Note: every value here is a machine-learned estimate of the named method's result; none was calculated or measured. Some random noise has been added.

When the interface between Co(0001) and fluorite-type ThO2(111) containing 12.7 atoms of F per square nanometre (remark: this method failed a lab check: a work of adhesion's change between two substrates) is treated with estimated r2SCAN+rVV10, the relaxed adhesion energy (work per area to split the interface, minimized over which surface keeps the impurity) is about 0.80 J/m2.
For reference, the estimated HSE06 pair dissociation energy (energy needed to split the neutral pair into isolated neutral defects) for zinc-blende ZnS containing Ru at an interstitial site and Ag at a site normally held by Zn as nearest neighbours is 3.3 eV.
Estimated r2SCAN | Au(111) in contact with YVO4(100) (zircon structure) across an interface containing B at a dose of 1.3e15 cm^-2 (remark: not checked against measurements) | relaxed separation energy per unit area | 1.07 J/m²
For the dopant segregation energy of an interface between amorphous La0.8Si0.2O1.6 and Si(001) containing Sb at a site normally held by Si (remark: an idealized interface; a learned potential made the glass), estimated r2SCAN yields -0.3 eV.
The relaxed separation work for Ni(001)/bixbyite-type In2O3(110) with Cl at a coverage of 0.33 ML between film and substrate (remark: this method failed a lab check: a work of adhesion's change between two substrates), according to estimated r2SCAN+rVV10, is 0.4 J/m2.
Property: association energy (energy released on pairing, with all species neutral); system: orthorhombic Si2N2O containing Au at an interstitial site and Ba on the N sublattice as nearest neighbours; estimated HSE06 value: 2.3 eV.
Note that the estimated HSE06 defect-pair binding energy (all species neutral, positive for attraction) for an extra Mn atom between lattice sites immediately neighbouring Co occupying one W site in WS2 (P63/mmc) is 2.4 eV.
The entry for a complex of substitutional Na on the C site and Ga occupying one C site at nearest-neighbour separation in C (Fd-3m) records the estimated HSE06 binding energy (energy released when two neutral defects form a neutral pair) as about 3.0 eV.
Applied to Ag at an interstitial site paired with Sb occupying one Ge site at nearest-neighbour distance in germanium, estimated HSE06 gives the neutral-state binding energy as 0.17 eV.
In the estimated r2SCAN+rVV10 description of Rh(111) in contact with monazite-type LaPO4(010) across an interface containing F at 4.6 atoms per nm² (remark: this method failed a lab check: a work of adhesion's change between two substrates), the separation energy per unit area (after relaxation, impurity kept on the side that minimizes the energy) is 1.2 J/m2.
The estimated HSE06 data give the neutral-state binding energy for the 1NN complex of Nb occupying one Hf site with a vacant Hf site in HfO2 (P21/c) as 4.46 eV.
The interface segregation energy that estimated r2SCAN assigns to Bi at a site normally held by Si at the boundary between Si(111) and a film of Cd (remark: an idealized interface) is -1.6 eV.
